Estimates, from a fitted model

# ML-estimated melting temperature T_m [kelvins]; ML-estimated rigidity [GPa]; ML-estimated Debye temperature θ_D [K]; ML-estimated volume modulus [GPa]; ML-estimated volume per atom [Å³]
CsNaH2 [C2/c, No. 15], 667, 9, 206, 11.8, 24
Ge2SeS3, 878, 11, 201, 16.4, 26
BiI0.2Br0.8, 625, 7.5, 108, 20.1, 35
Ir4C, 2292, 200, 382, 362, 12.7
TlTe2N5, 565, 12, 179, 23.4, 19.2
AgH2N, 501, 10, 217, 25.1, 11.3
CeErAs2, 2246, 47, 272, 87, 25
K3GaTlF7, 889, 16, 259, 35.7, 16.9
Si6Br10O7, 457, 7.4, 171, 11.6, 26
KSnCl3, 526, 7.8, 168, 16.7, 30
GaB6, 1578, 120, 847, 160, 8.8
GdGa2Ni, 1414, 48, 303, 90, 17.8
CaRuF6, 855, 13, 252, 12.5, 14.9
MoPPr, 2002, 56, 302, 112, 20
Tm0.3Bi2Rh2.7SeS, 1263, 38, 210, 105, 19.9
lanthanum digermanide (LaGe2), 1536, 26, 245, 71, 23
K0.22Cs0.78Cl [Fm-3m], 914, 8, 156, 16.9, 37
CsSn2I5, 645, 7.0, 108, 12.0, 42
CsCeTe2 [R-3m, No. 166], 1493, 13, 144, 24.3, 42
K2Ag2SI8, 574, 5.6, 107, 12.5, 38
ZrIr22, 2582, 200, 391, 344, 14.5
KHfCuTi3, 1152, 25, 238, 49.2, 22
Ba3Y5S2F17, 1535, 39, 353, 75, 15.9
Zr3B4, 2760, 170, 711, 200, 12.0
Tb26Fe8Mg9, 1027, 24, 206, 51, 26
Re24N5, 2732, 190, 402, 392, 13.0
Ba2ZnSi2S7, 1407, 20, 269, 43.0, 25
Sc2Pb, 1889, 40, 262, 69, 24
Na2LaBr5 [Pnma, No. 62], 820, 10, 178, 21.6, 30
RbTlSe2 [I-42d], 829, 11, 138, 19.6, 32
Rb3GdI6, 881, 5.5, 108, 11.5, 48
NaBaAsSe4, 926, 10, 170, 22.4, 29